Machine-learned estimates follow: all values approximate what the named method would give, and none is a calculation or measurement. Some random noise has been added.

Surrogate HSE06 binding energy (separated minus paired, all defects neutral) for the nearest-neighbour pair of an extra C atom between lattice sites and the Au_i defect in germanium: about 2.0 eV.
The defect-defect binding energy that surrogate HSE06 assigns to a defect pair in SiGe, ordered as zinc blende (the real alloy is random) with the La_Ge substitutional defect next to the Ta_i defect (remark: all defects neutral) is 2.5 eV.
The predicted binding energy (neutral pair relative to its separate neutral parts, positive if bound) for a single Au interstitial immediately neighbouring one Ga atom in place of a host Si atom in silicon, using surrogate HSE06, is 0.8 eV.
Going by surrogate HSE06, the interstitial trapping energy (energy before capture minus energy after, neutral charge states throughout) for Si (Fd-3m) containing one Sc atom in an interstitial position attached to the B2V cluster should be 4.4 eV.
Evaluating the binding energy (energy released when two neutral defects form a neutral pair) for the nearest-neighbour pair of substitutional Zr and a single Ti interstitial in Si (Fd-3m) with surrogate HSE06 gives 1.6 eV.
